# Machine-learning estimates for known or invented materials (not first-principles results)

With ML-r2SCAN meta-GGA, we obtain for a (110)-oriented surface of B4AsSb3 (I-42m) a specific surface energy of 1.22 J/m2.

Calculations on the In0.4375Al0.5625As–In0.625Al0.375P heterointerface, coherently strained to (110)-oriented GaAs with ML-HSE06 with spin–orbit coupling (remark: this method failed a lab check) yield a valence band offset of In0.4375Al0.5625As with respect to In0.625Al0.375P of 0.49 eV.

Calculations on IrO2 (110)/monolayer WSSe (Se side down) with ML-r2SCAN+rVV10 yield an unrelaxed work of adhesion of 0.51 J/m2.

Calculations on a (10-14)-oriented surface of NiSn(BO3)2 (R-3) (from the bulk band edges) with ML-HSE06 hybrid DFT yield an E_vac − E_VBM of 8.64 eV.

With ML-HSEsol, we obtain for PbUSn2S6 (R-3) an ε(0) of 41.2.

With ML-HSE06 with spin–orbit coupling, we obtain for the Al0.25Ga0.75As–Al0.1875Ga0.8125As0.3125P0.6875 heterointerface, coherently strained to (110)-oriented Ge (remark: this method failed a lab check) a valence band offset of Al0.25Ga0.75As with respect to Al0.1875Ga0.8125As0.3125P0.6875 of 0.18 eV.

Calculations on amorphous Ta59Fe41 oxynitride with 51% N with ML-r2SCAN meta-GGA (remark: a learned potential made the glass) yield a total dielectric constant (electronic + ionic) of 23.6.

With ML-r2SCAN+rVV10, we obtain for amorphous SiO2–Ta2O5–GeO2–Al2O3 (61.7 mol% SiO2, 17.3 mol% Ta2O5, 14.8 mol% GeO2, 6.2 mol% Al2O3) (remark: a learned potential made the glass) a mass density of 3.99 g/cm³.